Output of a DFT surrogate for possibly hypothetical materials:

compound; symmetry; functional; result
Ba2AgAu; #26; ML-r2SCAN meta-GGA; plasma frequency 2.6 eV
Y3MnAu5; R-3; ML-r2SCAN, from the Fermi surface; ⟨ω_p⟩ 2.9 eV
In3Ir2CuGa2Al; #38; ML-r2SCAN meta-GGA; plasma frequency 4.4 eV
Mn2NbSe6; C2/m; ML-r2SCAN+rVV10; plasma frequency 2.2 eV
Pd5Al2Ge; #55; ML-r2SCAN meta-GGA; plasma frequency 4.2 eV
SbPSe; #129; ML-r2SCAN meta-GGA; plasma frequency 3.9 eV
TbGdZnGa2Ni; Pmmm; ML-r2SCAN, from the Fermi surface; ⟨ω_p⟩ 3.4 eV
Ba3IrZn; #11; ML-r2SCAN+rVV10; plasma frequency 2.0 eV
NaCaIn2Ni3Hg7; P6/mmm; ML-r2SCAN meta-GGA; plasma frequency 4.3 eV
Ni2Au5Ti5; #12; ML-r2SCAN meta-GGA; plasma frequency 2.4 eV
SrSc2FeZn4; R-3m; ML-r2SCAN meta-GGA; plasma frequency 2.8 eV
Y2Cu3Ga6; #189; ML-r2SCAN meta-GGA; plasma frequency 4.1 eV